Values estimated by a neural network (not first-principles results)

According to ML-HSEsol, MgZn3Te4 (#121) has a high-frequency dielectric constant ε_∞ of 6.71.
At the ML-hybrid DFT (HSE06) level, In3CrO6 (P21/c) shows a high-frequency dielectric constant ε_∞ of 4.47.
At the ML-hybrid DFT (HSE06) level, RaBe2Si2O7 (#31) shows a high-frequency dielectric constant ε_∞ of 2.86.
At the ML-hybrid DFT (HSE06) level, TlSbCl6 (#166) shows a high-frequency dielectric constant ε_∞ of 3.41.